Machine-learning estimates, not calculations

formula & symmetry & system & functional & remark & result \\
\hline
4H-SiC & - & F replacing a C atom next to substitutional O on the Si sublattice & surrogate HSE06 & shallow levels aren't counted & ε(0/-1) − E_V 2.38 eV \\
polar orthorhombic HfO2 & - & Cd on Hf's site next to Lu on Hf's site & ML-HSE06 & - & binding energy (positive if they attract) (between neutral defects) 0.75 eV \\
α-Al2O3 & R-3c & Ge_Al substitutional defect paired with Be at an interstitial site at nearest-neighbour distance & estimated HSE06 & - & charge-conserving binding energy for Ge_Al(+1) + Be_i(+2) → Ge_Al–Be_i(+3) -0.89 eV \\